Values estimated by a neural network for materials that may not exist (not first-principles results)

At the ML-DFT-r2SCAN level, the a-HfSiO4–VZr interface (remark: a learned potential made the glass; this method failed a lab check) shows an effective work function of 3.9 eV. According to an ML model of the study of a defect (r2SCAN, against HSE06's band edges), interstitial F in La3Sc5O12 (Ia-3d) (remark: further charges may be stable) has a defect's formation energy in mid-gap, under the growth that favours it of 0.2 eV. According to an ML model of a dielectric-dependent hybrid + SOC, the junction between β-Ga2O3 and β-(AlxGa1−x)2O3 (x = 0.75), strained to β-Al1.25Ga0.75O3 (−201) (remark: this method failed a lab check) has a hole barrier from the first layer into the second of 0.4 eV. According to ML-DFT-r2SCAN, tetragonal Fe2Ni2AgSn (P-4m2) has a shear modulus of 45 GPa. According to ML-r2SCAN with HSE06's shift, amorphous Sr45Ti43Si12 oxide (remark: a learned potential made the glass; this method failed a lab check) has an estimated Tauc gap of 4.7 eV. At the ML-DFT-r2SCAN level, Mg2TiCo (P4/mmm) shows a plasma frequency of 3.2 eV. At the ML-r2SCAN with HSE06's shift level, amorphous In45Se55 (remark: a learned potential made the glass; this method failed a lab check) shows an estimated Tauc gap of 1.1 eV. At the ML-DFT-r2SCAN level, orthorhombic La5YSiPd2S15 (Amm2) shows an electronic permittivity by r2SCAN of 7.6. At the ML-r2SCAN+rVV10 level, a neutral Fr vacancy in Fr2ZnSnTe2S2 (Fmm2) (Fr-rich) shows a formation energy of 3.5 eV. According to ML-r2SCAN+rVV10, a-B22.4Al17.6O60 (remark: a learned potential made the glass) has a density of 2.4 g/cm³. At the ML-r2SCAN+rVV10 level, the (0001) surface of trigonal Bi3CuSe2 (P-3m1) shows a work function of 4.8 eV. At the ML-r2SCAN+U level, trigonal Fr3K2UCl9 (P-3m1) shows an electron effective mass of 18 electron masses.